Estimated by a model fitted to DFT

- quartz (SiO2) (P3221), Fe replacing a Si atom paired with Sr at a Si site: estimated HSE06 (remark: shallow levels aren't counted) energy of the 0/-1 transition above the valence band top 2.53 eV
- La2O3, Cl_O bound to a nearest-neighbour O vacancy with charge +1, hexagonal: ML-predicted r2SCAN rate-limiting migration barrier 2.63 eV
- HfZrO4 (Pc), Sb-on-Zr substitution and Na at an interstitial site side by side, an ordered alloy: estimated HSE06 (remark: shallow levels aren't counted) +2/0 level relative to the VBM 3.73 eV
- 4H-SiC, nearest-neighbor pair of interstitial nickel and substitutional selenium on the silicon sublattice: ML-predicted HSE06 association energy for Se_Si(0) + Ni_i(0) → Se_Si–Ni_i(0) 0.74 eV
- B4 ZnO, La_Zn-V_O pair: surrogate HSE06 (remark: shallow levels aren't counted) transition level above valence band (+3/+1) 1.12 eV
- β-Si3N4 (P63/m), one Na atom in place of a host Si atom and In at a site normally held by Si on neighbouring sites: ML-estimated HSE06 (remark: shallow levels aren't counted) position of the +1/0 level above the VBM 0.32 eV
- wurtzite GaN (P63mc), P_N-Ta_Ga complex: estimated HSE06 charge-conserving binding energy for P_N(0) + Ta_Ga(+2) → P_N–Ta_Ga(+2) 0.04 eV
- cubic Sc2O3 (Ia-3), Hf_Sc-N_i complex: ML-HSE06 binding energy (attraction positive) for Hf_Sc(+1) + N_i(+1) → Hf_Sc–N_i(+2) -0.16 eV
- zinc-blende GaAs, substitutional niobium on the gallium sublattice paired with tantalum substituting for gallium: ML-estimated HSE06 binding energy for all-neutral constituents 0.29 eV
- litharge-type SnO, C-on-O substitution in the first coordination shell of Cl substituting for O: ML-HSE06 fixed-charge binding energy (q = +1) 0.31 eV
- monoclinic HfO2 (P21/c), nearest-neighbour pair of S at a site normally held by O and a single C atom replacing Hf: surrogate HSE06 (remark: shallow levels aren't counted) (-2/-4) level measured from the valence band maximum 5.06 eV
- zinc-blende CdTe, nearest-neighbour pair of In on the Cd sublattice and Br substituting for Te: surrogate HSE06 (remark: shallow levels aren't counted) distance of the +2/0 level below the conduction band 0.17 eV
- hafnon (HfSiO4), Lu on Hf's site next to Si on Hf's site: ML-HSE06 reaction energy gain for Lu_Hf(-1) + Si_Hf(-1) → Lu_Hf–Si_Hf(-2) -0.06 eV
- θ-Al2O3, F on O's site next to interstitial C: ML-HSE06 binding energy associated with F_O(+1) + C_i(+3) → F_O–C_i(+4) -1.51 eV
- C (Fd-3m), zinc migration by the interstitial mechanism, diamond-cubic, charge 0: ML-estimated HSE06 hopping barrier for long-range diffusion 1.75 eV
- germanium, -1 state of vacancy-mediated Sb_Ge (V_Ge partner): ML-r2SCAN kinetic barrier to long-range diffusion 1.01 eV
- B1 MgO, complex of C replacing a Mg atom and Lu in place of one Mg atom: surrogate HSE06 reaction energy gain for C_Mg(-2) + Lu_Mg(+1) → C_Mg–Lu_Mg(-1) 1.67 eV
- β-Ga2O3, nearest-neighbor pair of Te substituting for O and a N atom occupying an O site: estimated HSE06 complex binding energy with E_F at mid-gap 0.83 eV
- diamond cubic Si, S at a Si site paired with a Cr_i interstitial: ML-estimated HSE06 binding energy for E_F pinned at the conduction band's bottom 1.4 eV
- monoclinic ZrO2, complex of gallium replacing a zirconium atom and tellurium on the oxygen site: estimated HSE06 pair binding energy (Ga_Zr(+1) + Te_O(+6) → Ga_Zr–Te_O(+7)) 2.48 eV
- B3 AlAs, single As vacancy adjacent to N on the As sublattice: surrogate HSE06 binding energy (positive if they attract) (N_As(0) + v_As(-1) → N_As–v_As(-1)) 0.29 eV
- sinoite (Si2N2O), B on Si's site next to Ga on Si's site: ML-HSE06 (remark: shallow levels aren't counted) energy of the +1/0 transition above the valence band top 0.25 eV
- LaAlO3 (R-3c), +5 state of the Sb interstitial, rhombohedral: ML-r2SCAN rate-limiting migration barrier 2.97 eV
- InGaZnO4 (P2/m), substitutional Cd on the Zn site as a nearest neighbour of substitutional Sc on the Ga site, an ordered alloy: ML-predicted HSE06 (remark: shallow levels aren't counted) transition level above valence band (+1/0) 0.21 eV